compound & symmetry & functional & predicted band gap [eV] \\
\hline
triclinic C$_{7}$H$_{5}$CdN$_{3}$O$_{2}$ & P$\bar{1}$, No. 2 & ML-r²SCAN+rVV10 & 3.1 \\